Surrogate-model predictions

ML-estimated HSE06 gives a vacancy of Ga next to interstitial Li in zinc-blende GaP (remark: shallow levels aren't counted) a ε(+1/0) above the valence band maximum of 0.02 eV.
surrogate HSE06 predicts that Fe(Ga) diffusing via V(Ga) with charge -2 in wurtzite GaN has a migration barrier of 2.25 eV.
ML-predicted HSE06 predicts that substitutional Al on the Hf sublattice next to Sr in place of one Hf atom in m-HfO2 has a binding energy for Al_Hf(0) + Sr_Hf(0) → Al_Hf–Sr_Hf(0) of 1.73 eV.
ML-predicted HSE06 predicts that the Be_Ge-Y_Ge complex in rutile GeO2 has a binding energy (Fermi level at the conduction band's bottom) of -0.5 eV.
ML-estimated HSE06 gives one W atom in place of a host Ga atom directly beside the Mg-on-Ga substitution in zinc-blende GaAs (F-43m) a binding energy (positive if they attract) (between neutral defects) of 1.36 eV.
ML-predicted HSE06 predicts that a vacant P site immediately neighbouring Ga occupying one P site in ZB InP (remark: shallow levels aren't counted) has a +1/0 level, VBM-referenced of 0.74 eV.
ML-HSE06 gives the first-neighbour pair formed by N on the O sublattice and Li substituting for Al in α-Al2O3 (remark: shallow levels aren't counted) a ε(-1/-2) referenced to the valence band edge of 2.58 eV.
ML-predicted HSE06 predicts that Bi on Si's site next to interstitial Cr in silicon has a charge-neutral pair binding energy of 0.26 eV.